ML-DFT-r2SCAN predicts that CaP<sub>2</sub>O<sub>6</sub> in Cc has a static relative permittivity of 6.21.
ML-r²SCAN+rVV10 with HSE06 band edges predicts that the ZnF<sub>2</sub> (101)/KAuO<sub>2</sub> (011) interface has a valence band step from KAuO<sub>2</sub> to ZnF<sub>2</sub> of -2.39 eV.
ML-DFT-PBEsol predicts that RbCaHS in P1 has a modulus of rigidity of 14.0 GPa.
ML-DFT-r2SCAN predicts that Ba<sub>3</sub>P<sub>3</sub>N<sub>7</sub> in P2/c has an ε<sub>∞</sub> of 4.54.
ML-r²SCAN+U gives Y<sub>4</sub>MgCr<sub>3</sub>O<sub>12</sub> in P-1 a hole mass of 5.9 m₀.
ML-r²SCAN, quasi-harmonic to first order predicts that RhPt5In2 in Pbam has an average linear CTE at room temperature (r2SCAN) of 10.8 ppm/K.
ML-DFT-r2SCAN gives non-crystalline Si<sub>0.58</sub>Mg<sub>0.42</sub>O<sub>0.94</sub>N<sub>0.42</sub> (remark: a learned potential made the glass) a predicted band gap including tail states of 3.34 eV.
ML-DFT-r2SCAN gives Ba2Mn4PtGa3 in C2/m an ω<sub>p</sub> of 1.85 eV.
ML-DFT-r2SCAN gives amorphous Al<sub>2</sub>O<sub>3</sub> with a crystalline Hf<sub>3</sub>MoN<sub>4</sub> overlayer, interfacial oxygen 2 nm⁻² (remark: a learned potential made the glass) a W<sub>sep</sub> (unrelaxed) of 3.93 J/m2.
ML-r²SCAN with HSE06 band edges predicts that the point defect Ac<sub>Ca</sub> in Ca<sub>2</sub>TiSnSi<sub>2</sub>O<sub>10</sub> in P-1 (growth conditions giving the lowest defect formation energy) (remark: further charges may be stable) has a ΔH<sub>f</sub> (E<sub>F</sub> = E<sub>VBM</sub> + E<sub>g</sub>/2) of -0.59 eV.
ML-r²SCAN+rVV10 with HSE06 band edges predicts that P63mc ZnO(10-10) on I-42m Cu2CdSiTe4(001) has a valence band step from Cu<sub>2</sub>CdSiTe<sub>4</sub> to ZnO of -1.73 eV.
ML-r²SCAN+rVV10 with HSE06 band edges gives the point defect Y<sub>In</sub> in InYS<sub>4</sub> in I-4 (growth conditions giving the lowest defect formation energy) (remark: further charges may be stable) a ΔH<sub>f</sub> (E<sub>F</sub> = E<sub>VBM</sub> + E<sub>g</sub>/2) of 0.77 eV.
ML-r²SCAN+U gives the neutral point defect V<sub>Sr</sub> in SrSb<sub>2</sub>O<sub>6</sub> in P4<sub>2</sub>/mnm (Sr-rich conditions) a defect formation enthalpy ΔH<sub>f</sub> of 11.09 eV.
ML-DFT-r2SCAN gives the (101) facet of Hf<sub>5</sub>TiFe<sub>4</sub> in P4/mmm a γ<sub>surf</sub> of 2.34 J/m2.
ML-r²SCAN+rVV10 gives SrBi<sub>2</sub>Ta<sub>2</sub>O<sub>9</sub> (100)/WSe<sub>2</sub> (0001) (remark: this method failed a lab check) a work of interfacial separation of 0.30 J/m2.
ML-DFT-r2SCAN gives ZnPdO<sub>3</sub> in R-3c a modulus of rigidity of 79 GPa.
ML-DFT-r2SCAN predicts that Rb<sub>2</sub>Li<sub>2</sub>GeO<sub>4</sub> in P-1 has a hole mass of 7.3 m₀.
ML-DFT-r2SCAN gives the neutral point defect V<sub>Tl</sub> in Na<sub>2</sub>Tl<sub>3</sub>PuO<sub>6</sub> in C2/m (Tl-rich conditions) a defect formation enthalpy ΔH<sub>f</sub> of 1.95 eV.
ML-HSE06 + SOC gives In0.875Al0.125As/Al0.0625Ga0.9375P0.125Sb0.875 on GaSb(001) (remark: this method failed a lab check) a valence band step from Al<sub>0.0625</sub>Ga<sub>0.9375</sub>P<sub>0.125</sub>Sb<sub>0.875</sub> to In<sub>0.875</sub>Al<sub>0.125</sub>As of -0.54 eV.
ML-HSE06 on a learned potential's paths gives Li vacancy migration in Li<sub>2</sub>MgSiS<sub>4</sub> in Pmn2<sub>1</sub> (ion charge: 1, path: the easiest) a migration barrier of 0.52 eV.
ML-DFT-r2SCAN predicts that LuV on amorphous ZrO2 with 2 O/nm² between them (remark: a learned potential made the glass) has a W<sub>sep</sub> (unrelaxed) of 4.44 J/m2.
ML-DFT-r2SCAN gives RbBaGaF<sub>6</sub> in Imma a hole mass of 7.7 m₀.
ML-DFT-r2SCAN gives In<sub>2</sub>O in Cmcm a formation enthalpy of -0.90 eV per atom.
ML-DFT-r2SCAN predicts that non-crystalline TiO<sub>2</sub>–Y<sub>2</sub>O<sub>3</sub> (94.2 mol% TiO<sub>2</sub>, 5.8 mol% Y<sub>2</sub>O<sub>3</sub>) (remark: a learned potential made the glass) has an ε<sub>s</sub> of 30.8.
ML-DFT-r2SCAN gives CdB<sub>2</sub>O<sub>4</sub> in P6<sub>3</sub> a static relative permittivity of 9.7.
ML-DFT-r2SCAN predicts that Sr<sub>16</sub>Zr<sub>3</sub>P<sub>4</sub>IrN<sub>7</sub> in P-6m2 has an intrinsic resistivity at 300 K of 97 uOhm cm.
ML-r²SCAN+rVV10 gives Ag(111) on MgWO4(010) (wolframite structure) (remark: this method failed a lab check) a work of separation (WoS) of 0.54 J/m2.
ML-r²SCAN+rVV10 predicts that non-crystalline ZrO<sub>2</sub>–SiO<sub>2</sub>–P<sub>2</sub>O<sub>5</sub> (60.9 mol% ZrO<sub>2</sub>, 30.4 mol% SiO<sub>2</sub>, 8.7 mol% P<sub>2</sub>O<sub>5</sub>) (remark: a learned potential made the glass) has a density of 3.98 g cm⁻³.
ML-DFT-r2SCAN gives the neutral point defect V<sub>Mg</sub> in Mg<sub>2</sub>InTaO<sub>6</sub> in R3 (Mg-rich conditions) a defect formation enthalpy ΔH<sub>f</sub> of 9.30 eV.
ML-DFT-r2SCAN predicts that the (210) surface of MnZnTeSe in P213 has a γ<sub>surf</sub> of 0.46 J/m2.
ML-r²SCAN+rVV10 with HSE06 band edges predicts that Cu (100) deposited on Lu<sub>2</sub>SiO<sub>5</sub> (10-1) (remark: this method failed a lab check) has an E<sub>c</sub> − E<sub>F</sub> at the interface of 2.27 eV.
ML-r²SCAN+rVV10 with HSE06 band edges gives SrF<sub>2</sub> (111) with a Sn (100) overlayer an E<sub>c</sub> − E<sub>F</sub> at the interface of 3.61 eV.